None of the values below was calculated or measured; each is a machine-learned estimate of what the named method would yield. Some random noise has been added.

Here the relaxed work of adhesion for the CuAu(101)/Si-ended La2SiO5(010) (X1 oxyorthosilicate structure) junction incorporating Zr at 0.20 monolayer coverage (remark: this method failed a lab check: a work of adhesion's change between two substrates) is given by surrogate r2SCAN+rVV10 as 1.7 J/m².
Surrogate r2SCAN+rVV10 | the interface between Rh(001) and fluorite-type ThO2(111) containing 4.6 atoms of F per square nanometre (remark: this method failed a lab check: a work of adhesion's change between two substrates) | relaxed work of separation (impurity left on the energetically preferred surface) | 1.5 J/m2
The relaxed work of separation (impurity left on the energetically preferred surface) that surrogate r2SCAN assigns to Ir(001) bonded to ZnO(10-10) (wurtzite structure) with C at 0.86 monolayer coverage in between (remark: not checked against measurements) is 1.1 J/m2.
The surrogate r2SCAN+rVV10 prediction for the work of separation of the Ag(001)/delafossite-type PtCoO2(01-12) stack with 1 ML of Ti between the layers (remark: this method has passed no lab check, and failed one on pairs that react) is 2.8 J/m².
With exchange and correlation described by surrogate r2SCAN+rVV10, the relaxed work of adhesion for Cu(111) deposited over 1.2e15 S atoms per square centimetre on B-ended CuAl2-type Mo2B(001) (remark: this method has passed no lab check, and failed one on pairs that react) is 1.6 J/m2.
Note on an overlayer of Re(0001) on AlN(11-20) (wurtzite structure) with 7.5e14 O atoms per square centimetre at the buried interface (remark: this method failed its lab check): relaxed work of separation with surrogate r2SCAN+rVV10 is about 1.5 J/m².
Entry for a film of CoAl(110) on B-ended ScB2(0001) (aluminium diboride structure) with S at 2/3 monolayer coverage at the interface (remark: this method has passed no lab check, and failed one on pairs that react): surrogate r2SCAN+rVV10 relaxed work of separation (impurity left on the energetically preferred surface) = 1.32 J/m2.
According to surrogate r2SCAN+rVV10, the work of separation for V-ended cubic perovskite-type SrVO3(001) coated with Ag(001), with 8.2 atoms of O per square nanometre at the boundary (remark: this method has passed no lab check, and failed one on pairs that react) equals 1.7 J/m2.
In this work, the relaxed work of separation (impurity left on the energetically preferred surface) for an overlayer of Bi(0001) on TiSi2(010) (C49 structure) with 4.4 Mg atoms per square nanometre at the buried interface (remark: this method has passed no lab check, and failed one on pairs that react) at the surrogate r2SCAN+rVV10 level is 1.5 J/m².
In this work, the work of adhesion (energy per area to part the interface into relaxed surfaces, leaving the impurity where the energy is lower) for Ag(111) deposited over C at 2.2 atoms per nm² on corundum-type Al2O3(0001) (remark: not checked against measurements) at the surrogate r2SCAN level is about 0.6 J/m2.
Surrogate r2SCAN predicts the relaxed separation work for the TiN(001)/FeSi-type CoSi(001) boundary decorated with O at 0.17 monolayer coverage (remark: not checked against measurements) to be 1.2 J/m².
Estimated relaxed work of separation (cost per unit area of detaching the film, with the impurity on the more favourable face) for the Al(111)/Ti-ended aluminium diboride-type TiB2(0001) boundary decorated with 14.4 atoms of H per square nanometre (remark: this method has passed no lab check, and failed one on pairs that react) (surrogate r2SCAN+rVV10): 1.16 J/m2.
The short answer is that the surrogate r2SCAN+rVV10 work of separation (relaxed separated slabs minus the joined interface, per unit area, with the impurity on its preferred side) for the Cr(110)/TiB(210) (FeB structure) junction incorporating 0.83 ML of S (remark: this method has passed no lab check, and failed one on pairs that react) is 1.7 J/m².
Density functional theory with surrogate r2SCAN+rVV10 puts the relaxed work of separation for Al(001) on TiSi2(001) (C49 structure) with 5.3e14 C atoms per square centimetre between them (remark: this method has passed no lab check, and failed one on pairs that react) at 2.15 J/m².
In the case of Ag(001) on TaSi2(0001) (C40 structure) with 1.0e15 atoms/cm² of O trapped beneath the film (remark: this method has passed no lab check, and failed one on pairs that react), the relaxed film-substrate work of separation from surrogate r2SCAN+rVV10 is 0.7 J/m².
Surrogate r2SCAN puts the work of separation (relaxed separated slabs minus the joined interface, per unit area, with the impurity on its preferred side) for the interface between Ag(111) and spinel-type MgAl2O4(001) containing an amount of Zr equivalent to 0.18 ML (remark: not checked against measurements) at about 0.9 J/m².
